Predictions of a model fitted to DFT for real and hypothetical materials (not first-principles results):

Within ML-DD-RSH-CAM, interstitial B in Sr3BN3 (P4/mmm) (remark: further charges may be stable) is found to have a (+/0) defect level above the top of the valence band of 1.87 eV. The Ti_Al defect in Al₂GaAs₃ (#9) was studied in ML-HSE06 (remark: further charges may be stable), where its (+/0) defect level above the top of the valence band equals 0.54 eV. Within ML-HSE06, F on O's site in Hf7TiO16 (P1) (remark: further charges may be stable) is found to have a (+/0) defect level above the top of the valence band of 3.70 eV. Within ML-HSE06, the Sc_Al defect in Al₂C₃N₆ (#167) (remark: further charges may be stable) is found to have a (+/0) defect level above the top of the valence band of 0.15 eV. Within ML-HSE06, the Fe_In defect in ordered In₁.₇₅Ga₀.₂₅O₃ (#15) (remark: further charges may be stable) is found to have a (+/0) defect level above the top of the valence band of 0.63 eV. The Si_Sb defect in Ca₂SbF (#14) was studied in ML-HSE06 (remark: further charges may be stable), where its (+/0) defect level above the top of the valence band equals 0.16 eV. The Hᵢ defect in ZnCO₃ (#167) was studied in ML-r2SCAN with HSE06 band edges (remark: further charges may be stable), where its (+/0) defect level above the top of the valence band equals 3.72 eV. The Gd_Zn defect in BeZn₃O₄ (#31) was studied in ML-r2SCAN with HSE06 band edges (remark: further charges may be stable; 4f levels left out), where its (+/0) defect level above the top of the valence band equals 3.47 eV. The V_S defect in La₄Si₂O₇S₃ (#141) was studied in ML-r2SCAN with HSE06 band edges (remark: further charges may be stable), where its (+/0) defect level above the top of the valence band equals 3.40 eV. Within ML-r2SCAN+rVV10 with HSE06 band edges, the V_In defect in In₂BaSe₄ (#66) (remark: further charges may be stable) is found to have a (+/0) defect level above the top of the valence band of 0.97 eV. Within ML-HSE06, the S_N defect in LuGa₃N₄ (#6) (remark: further charges may be stable) is found to have a (+/0) defect level above the top of the valence band of 2.85 eV. The Al_Mg defect in MgSiP₂ (#122) was studied in ML-r2SCAN with HSE06 band edges (remark: further charges may be stable), where its (+/0) defect level above the top of the valence band equals 1.95 eV. Within ML-r2SCAN, N on O's site in Ga2O3 (C2/m) (remark: further charges may be stable) is found to have a (+/0) defect level above the top of the valence band of 1.41 eV. Within ML-r2SCAN with HSE06 band edges, Pd on In's site in In2S3 (R-3c) (remark: further charges may be stable) is found to have a (+/0) defect level above the top of the valence band of 0.85 eV. Within ML-HSE06, the Vac_Mg defect in Co₃V₂MgSb₃ (#9) (remark: further charges may be stable) is found to have a (+/0) defect level above the top of the valence band of 0.35 eV. The Cdᵢ defect in Cd₂SrO₃ (#166) was studied in ML-HSE06 (remark: further charges may be stable), where its (+/0) defect level above the top of the valence band equals 2.07 eV. The Sb_Al defect in AlGaIn₂As₄ (#17) was studied in ML-HSE06 (remark: further charges may be stable), where its (+/0) defect level above the top of the valence band equals 0.99 eV. The V_Rb defect in Sn₂NaRbBr₆ (#146) was studied in ML-DD-RSH-CAM (remark: further charges may be stable), where its (+/0) defect level above the top of the valence band equals 0.17 eV. Within ML-r2SCAN with HSE06 band edges, Si vacancy in CrCuSi5O14 (P21) (remark: further charges may be stable) is found to have a (+/0) defect level above the top of the valence band of 1.06 eV. Within ML-DD-RSH-CAM, the V_Te defect in CaTe (#225) (remark: further charges may be stable) is found to have a (+/0) defect level above the top of the valence band of 2.13 eV. Within ML-r2SCAN+rVV10 with HSE06 band edges, the Hᵢ defect in Bi₃O₂S₃ (#139) (remark: further charges may be stable) is found to have a (+/0) defect level above the top of the valence band of 0.82 eV. A vanadium dopant on a cadmium site in CdHgOSe (#160) was studied in ML-HSE06 (remark: further charges may be stable), where its (+/0) defect level above the top of the valence band equals 0.40 eV. The O_As defect in SrAs (#189) was studied in ML-HSE06 (remark: further charges may be stable), where its (+/0) defect level above the top of the valence band equals 0.16 eV. Within ML-HSE06, the Sb_Mg defect in alpha-Mg₃Sb₂ (remark: further charges may be stable) is found to have a (+/0) defect level above the top of the valence band of 0.50 eV.